Estimates for ideal, clean interfaces

| formula | method | remark | W_sep [J m-2] |
|---|---|---|---|
| beryllium(0001)/Ni₃Ge(111) interface | ML-estimated r2SCAN+rVV10 | - | 3.68 |
| Im-3m Ta(111) on I-42d CuGaSe2(110) | ML-estimated r2SCAN+rVV10 | this method failed a lab check: work of separation | 2.92 |
| cobalt disilicide (111)/Cr₅B₃(112) interface | ML-estimated r2SCAN+rVV10 | - | 5.05 |
| YAg(110)/zinc selenide (110) interface | ML-estimated r2SCAN+rVV10 | this method failed a lab check: work of separation | 1.67 |
| CaTi₂O₄(001)/CaPdF₆(011̄2) interface | ML-estimated r2SCAN+rVV10 | this method failed a lab check: work of separation | 5.12 |
| P42/mnm SnO2(100) on R-3m KHoS2(10-11) | ML-estimated r2SCAN+rVV10 | - | 0.5 |
| niobium carbide (100)/indium antimonide (110) interface | ML-estimated r2SCAN+rVV10 | this method failed a lab check: work of separation | 0.75 |
| tungsten carbide (101̄0)/NiMnSb(110) interface | ML-estimated r2SCAN+rVV10 | - | 3.14 |
| Pnma TiSi(001) on Pnma PdSi(111) | ML-estimated r2SCAN+rVV10 | - | 2.81 |
| Bi₂Te₂Se(0001)/magnesium aluminate (111) interface | ML-estimated r2SCAN+rVV10 | - | 0.94 |
| tetragonal yttrium disilicide (001)/silver(100) interface | ML-estimated r2SCAN+rVV10 | - | 2.52 |
| Zr(0001) on La2SiO5(−101) (X1 oxyorthosilicate structure) | ML-estimated r2SCAN+rVV10 | this method failed a lab check: a work of adhesion's change between two substrates | 1.65 |
| SrAgP(101̄0)/manganese dioxide (100) interface | ML-estimated r2SCAN+rVV10 | - | 1.33 |
| strontium fluoride (111)/strontium tungstate (101) interface | ML-estimated r2SCAN+rVV10 | - | 0.51 |
| F-43m BN(100) on Pna21 MgSiN2(010) | ML-estimated r2SCAN+rVV10 | - | 4.61 |
| P63/mmc Sr(10-10) on F-43m YPtSb(110) | ML-estimated r2SCAN+rVV10 | this method failed a lab check: work of separation | 1.79 |
| strontium telluride (100)/lead sulfide (100) interface | ML-estimated r2SCAN+rVV10 | - | 0.42 |
| hexagonal cadmium selenide (101̄0)/hexagonal cadmium sulfide (0001)A interface | ML-estimated r2SCAN+rVV10 | - | 0.67 |
| niobium diboride (112̄0)/chromia(011̄2) interface | ML-estimated r2SCAN+rVV10 | this method failed a lab check: work of separation | 2.01 |
| NbIr(110)/tetragonal yttrium disilicide (001) interface | ML-estimated r2SCAN+rVV10 | - | 5.2 |
| yttrium phosphate (100)/potassium hexachloropalladate(IV) (111) interface | ML-estimated r2SCAN+rVV10 | - | 0.6 |
| Sr(111) on C-ended Ti3AlC(111) (antiperovskite structure) | ML-estimated r2SCAN+rVV10 | this method has passed no lab check, and failed one on pairs that react | 2.16 |
| iron(110)/platinum(100) interface | ML-estimated r2SCAN+rVV10 | - | 5.28 |
| hafnium disilicide (010)/palladium(110) interface | ML-estimated r2SCAN+rVV10 | - | 4.57 |
| Ti₂AlC(0001)/zirconium monosilicide (111) interface | ML-estimated r2SCAN+rVV10 | - | 3.74 |
| Ti₃AlN(100)/aluminum tetraoxycarbide (010) interface | ML-estimated r2SCAN+rVV10 | this method failed a lab check: work of separation | 1.13 |
| magnesium hydride (110)/Ba₂BiSbO₆(011̄2) interface | ML-estimated r2SCAN+rVV10 | - | 0.96 |
| Pm-3m TmTl(111) on I4/mcm Hf2Ge(112) | ML-estimated r2SCAN+rVV10 | - | 2.94 |
| TiRe(111)/titanium nitride (100) interface | ML-estimated r2SCAN+rVV10 | - | 3.13 |
| LaMg(110)/silicon(100) interface | ML-estimated r2SCAN+rVV10 | this method failed a lab check: work of separation | 3 |
| Hf₅Al₃N(0001)/sodium yttrium sulfide (0001) interface | ML-estimated r2SCAN+rVV10 | this method failed a lab check: work of separation | 1.44 |
| Fm-3m TiN(100) on Cmcm ZrSi2(001) | ML-estimated r2SCAN+rVV10 | - | 1.77 |